Predictions of a model fitted to DFT for real and hypothetical materials.

Al3F5H4 (C2/c) by ML-r²SCAN => CBM effective mass 0.80 m0
Br2CsPrTe (Cmcm) by ML-r2SCAN+rVV10 => CBM effective mass 0.79 m0
Ca5CuO6 (C2/m) by ML-r²SCAN => CBM effective mass 18.2 m0
ordered Cd0.5Hg0.5Se (P-4m2) by ML-r2SCAN+rVV10, without spin-orbit coupling, over all directions => CBM effective mass 0.050 m0
LaCoH6 (R-3m) by ML-r²SCAN => CBM effective mass 0.78 m0
AuCsI2 (R-3m) by ML-r2SCAN+rVV10 => CBM effective mass 0.60 m0
LuMnO3Rb (Cmcm) by ML-r2SCAN+U => CBM effective mass 0.48 m0
orthorhombic CrHoO3 by ML-r2SCAN+U => CBM effective mass 1.39 m0
C4H6N4 (C2/c) by ML-r2SCAN+rVV10 => CBM effective mass 3.6 m0
Cu12O8TlY3 (Cmc21) by ML-r²SCAN => CBM effective mass 1.12 m0
CdNi4O8 (R-3m) by ML-r2SCAN+U => CBM effective mass 1.59 m0
B17C16InO (P21) by ML-r2SCAN+rVV10 => CBM effective mass 0.88 m0